formula, space group, case, theory, remark, result
Sc3Re2O9 (scandium rhenium oxide), P-1, -, ML-HSE06, -, high-frequency dielectric constant 6.36
Ag2YbAlO4, P-3m1, "(10-10) surface, from the bulk band edges", ML-r2SCAN, -, IP 5.29 eV
TaTl7Sb7MoS18, P21/m, -, ML-r²SCAN+rVV10, -, m_e* 0.60 m₀
AgCd2AlS4 (silver cadmium aluminum sulfide), I-42m, W_{Cd}, ML-DD-RSH-CAM, further charges may be stable, ε(+/0) − E_v 2.31 eV